Surrogate-model predictions

{"compound": "bulk 2H-MoS2", "system": "Re substituting for Mo paired with Sc substituting for Mo", "method": "ML-estimated HSE06", "remark": "shallow levels aren't counted", "(0/-1) level measured from the valence band maximum [eV]": 0.16}
{"compound": "4H-SiC", "system": "B on Si's site next to interstitial Ni", "method": "surrogate HSE06", "remark": "shallow levels aren't counted", "0/-1 level, VBM-referenced [eV]": 1.89}
{"compound": "ferroelectric orthorhombic HfO2", "system": "complex of Y on the Hf sublattice and the Mo_Hf substitutional defect at nearest-neighbour separation", "method": "surrogate HSE06", "energy released by the reaction Mo_Hf(-1) + Y_Hf(-1) → Mo_Hf–Y_Hf(-2) [eV]": -0.09}
{"compound": "hexagonal GaN", "system": "Hf on Ga's site next to O on N's site", "method": "surrogate HSE06", "binding energy in the neutral charge state [eV]": -0.25}
{"compound": "Hf0.5Zr0.5O2 in hafnia's polar orthorhombic form, with Hf and Zr in alternate (001) planes", "system": "Lu_Hf substitutional defect and Sc substituting for Hf side by side", "method": "ML-predicted HSE06", "remark": "shallow levels aren't counted", "ε(+1/0) above the valence band maximum [eV]": 0.54}
{"compound": "sapphire (Al2O3)", "system": "complex of substitutional cadmium on the aluminum sublattice and an oxygen atom at an interstitial site", "method": "estimated HSE06", "binding energy associated with Cd_Al(-1) + O_i(0) → Cd_Al–O_i(-1) [eV]": 0.28}
{"compound": "cubic In2O3", "system": "S on the O sublattice in the first coordination shell of Br substituting for O", "method": "ML-estimated HSE06", "remark": "shallow levels aren't counted", "+7/+5 thermodynamic level (from VBM) [eV]": 0.4}
{"compound": "rhombohedral LaAlO3", "system": "vacancy of O next to interstitial C", "method": "surrogate HSE06", "binding energy (positive if they attract) (v_O(+1) + C_i(0) → v_O–C_i(+1)) [eV]": 2.01}